ML-r²SCAN+D3 gives As–Sb–Te–S glass (34 at.% As, 6 at.% Sb, 36 at.% Te and 24 at.% S) (remark: a learned potential made the glass) a formation energy of 0.03 eV/atom.

ML-DFT-HSE06 gives SrHf2TcAg2O8 (#12) an electronic permittivity of 4.76.

ML-DFT-r2SCAN predicts that a (103)-oriented YRh2Al9 surface (#141) has a surface energy of 1.31 J/m2.

ML-DFT-r2SCAN predicts that crystalline W3Zn on amorphous Al2O3 (remark: a learned potential made the glass) has a unrelaxed work of separation of 2.42 J/m².

ML-DFT-HSE06 predicts that Rb2BaTa2O7 (#139) has an estimated band gap of 3.55 eV.

ML-r²SCAN+rVV10 with HSE06 band edges predicts that Rh(001) on a Ga2O3(01−12) (corundum type) substrate has an electron barrier of 1.62 eV.

ML-r²SCAN+rVV10 predicts that a (100)-oriented CdP2 surface (#98) has a surface energy of 0.81 J/m2.

ML-DFT-r2SCAN predicts that GaV/amorphous ZrO2 (remark: a learned potential made the glass) has a unrelaxed work of separation of 1.13 J/m².

ML-DFT-r2SCAN gives a (110)-oriented ScOs4B4 surface (#142) a work function of 4.40 eV.

ML-r²SCAN+rVV10 predicts that Sn–Ge–S glass (12 at.% Sn, 20 at.% Ge and 68 at.% S) (remark: a learned potential made the glass) has a density of 3.06 g/cm³.

ML-DFT-r2SCAN predicts that NaCa4SiS4 (#1) (remark: without LO-TO splitting) has a top optical phonon of 398 cm-1.

ML-DFT-r2SCAN predicts that K2GeSi3O9 (#176) has a bulk modulus of 100 GPa.

ML-DFT-r2SCAN gives ThPa3O8 (R-3m) an energy of formation of -3.89 eV/atom.

ML-DD-RSH-CAM predicts that silicon replacing phosphorus in BaP8 (#2) (remark: further charges may be stable) has a transition level above valence band (0/-1) of 0.44 eV.

ML-DFT-r2SCAN gives Ca2Y2O5 (P-3m1) a hole mass of 1.87 m_e.

ML-r²SCAN with hybrid band edges, after melting in r²SCAN gives amorphous Zr0.6Sc0.4O1.8 on a SiGe substrate (remark: this method failed a lab check) an electron barrier of 1.71 eV.